A machine-learned model estimated all of the following values to approximate the stated functional; they are not calculations or measurements. Some random noise has been added.

With exchange and correlation described by ML-estimated r2SCAN+rVV10, the relaxed work of adhesion for a film of Cu$_3$Au(111) on SrO(001) with O at 13.6 atoms per nm² at the interface (remark: this method failed a lab check: a work of adhesion's change between two substrates) is about 1.2 J m-2.
With exchange and correlation described by ML-estimated DFT (r2SCAN), the relaxed film-substrate work of separation for Au(001) on OsO$_2$(110) with 6.2e14 atoms/cm² of P trapped beneath the film (remark: not checked against measurements) is 1.0 J m-2.
Using ML-estimated r2SCAN+rVV10, we find that the interfacial work of separation (both surfaces relaxed, impurity retained by the one that binds it more strongly) for the interface between Bi(0001) and B-terminated ZrB$_2$(0001) containing B impurities at 7.1e14 cm⁻² (remark: this method has passed no lab check, and failed one on pairs that react) is about 0.48 J m-2.
ML-estimated DFT (r2SCAN) | a film of In(101) on YAlO$_3$(100) with 4.4 N atoms per square nanometre at the interface (remark: not checked against measurements) | relaxed film-substrate work of separation | 0.6 J m-2
For a system consisting of the CuZn(110)/TaSi$_2$(11$\bar{2}$1) interface after the addition of 9.6 S atoms per square nanometre (remark: this method has passed no lab check, and failed one on pairs that react), the ML-estimated r2SCAN+rVV10 relaxed interfacial work of separation is about 1.09 J m-2.
